Estimated by a model fitted to DFT

| formula | symmetry | case | method | remark | E_C − ε(+1/0) [eV] |
|---|---|---|---|---|---|
| o-HfO2 | Pca21 | interstitial Ni atom next to Ta substituting for Hf | estimated HSE06 | shallow levels aren't counted | 1.56 |